Rough figures, taken from calculations and perturbed at random.

Property: electron injection barrier shift; system: the Ge-site P impurity in the amorphous overlayer of the Ti$_{0.50}$(Si,Ge)0.50/Si$_{0.5}$Ge$_{0.5}$ contact (wide sample #4, site #6, neighbors Ti ×5, Ge ×1, Si ×1); approximate HSE06 (VASP, unrelaxed, spin: True) value: about 0.05 eV.
The approximate r2SCAN (VASP, relaxed, k points: 4, spin orbit: False) result for the electron injection barrier shift of Sb_Si at the a-Ti$_{0.50}$Si$_{0.50}$/Si contact (plane 2, site 1, 4 Si neighbours, sample 1) is about 0.01 eV.
According to approximate HSE06 (VASP, unrelaxed, k points: 2, spin orbit: False), the electron injection barrier shift for Sb_Si in the film at the a-Ti$_{0.50}$Si$_{0.50}$/Si interface (sample 4, site 1, neighbors: 1 Ti, 3 Si) equals about 0.00 eV.
The approximate r2SCAN (VASP, relaxed, force limit: 0.015, k points: 4, spin orbit: False) number for the electron injection barrier shift of the Sb-for-Si substitution in layer 5 of a-Ti$_{0.33}$(Si,Ge)0.67/Si$_{0.5}$Ge$_{0.5}$ interface sample 4 (site 1, NN: 1 Ge + 3 Si) is -0.86 eV.
Next is Ga_Si at the a-Ti$_{0.33}$Si$_{0.67}$/Si contact (plane 4, site 1, 4 Si neighbours, sample 1), where approximate r2SCAN (VASP, unrelaxed, k points: 4) puts the electron injection barrier shift at 0.54 eV.
The electron injection barrier shift that approximate HSE06+SOC assigns to As_Si at the a-Ti$_{0.50}$(Si,Ge)0.50/Si$_{0.5}$Ge$_{0.5}$ interface (wide sample 10, layer 3, site 2, nearest neighbors: 2 Ge, 2 Si) is -0.4 eV.
